Surrogate-model predictions for real and hypothetical materials (not first-principles results).

[ML-r2SCAN] (131)-oriented Cr₂B₃ surface (space group Cmcm): work function φ = 4.94 eV
[ML-r2SCAN] W, dilute Bi impurity: impurity solution energy relative to its pure element = 3.99 eV
[ML-r2SCAN with hybrid band edges] a-HfO₂/ML WSe₂ interface (remark: a learned potential made the glass; this method failed a lab check): ΔEc (barrier for electrons) = 1.53 eV
[ML-r2SCAN+U+rVV10 and HSE06] FeBr₂ (space group P3̄m1): total (electronic + ionic) dielectric constant = 6.7
[ML-r2SCAN+rVV10] LiCdInGa₄Te₉ (space group P2₁/c): hole effective mass = 0.84 m0
[ML-HSE06] SiS₂ (space group I4₁/acd), substitutional Zn on the Si site (ZnSi) (remark: further charges may be stable): acceptor ionization energy (0/-1) = 1.23 eV
[ML-r2SCAN+rVV10] Al(111) on MgCO3(10−14) (calcite structure) (remark: this method failed a lab check): interfacial cleavage energy = 0.34 J m⁻²
[ML-HSE06] Ba₂LaAsO₆ (space group P1̄): estimated band-gap energy = 5.54 eV
[ML-r2SCAN+rVV10] glassy Al₀.₆Ti₀.₂₁Y₀.₁₉O₁.₆₀₅ (remark: a learned potential made the glass): elastic modulus (E) = 135 GPa
[ML-r2SCAN+rVV10] (110)-oriented Rb₂PdSe₂ surface (space group Immm): E_vac − E_VBM = 3.42 eV
[ML-r2SCAN+U] Cs₆CeCu₃AgF₁₆ (space group P1̄) (remark: without LO-TO splitting): highest optical phonon frequency at Γ = 498 1/cm
[ML-r2SCAN] Pu2Si2S7 (space group C2/m): effective mass of electrons = 16.3 m0
[ML-r2SCAN with HSE06 band edges] ZrO₂ (space group Pbcn), substitutional C on the O site (CO) (remark: further charges may be stable): acceptor ionization energy (0/-1) = 3.20 eV
[ML-r2SCAN+rVV10] Mg₃Fe₂Pb₉Se₁₂S₃ (space group R3̄m): effective mass of electrons = 4.1 m0
[ML-r2SCAN+rVV10 with HSE06 band edges] ML SnO/TaN(100) interface (remark: this method failed a lab check): n-type Schottky barrier height = 1.52 eV
[ML-r2SCAN] CsOs₁₆In₁₄Sb₂ (space group P4/mbm): estimated band-gap energy = 0.00 eV